# Surrogate-model predictions for real and hypothetical materials

[ML-r2SCAN] La3Au on amorphous HfSiO4 (remark: a learned potential made the glass; this method failed a lab check): metal gate effective work function = 3.69 eV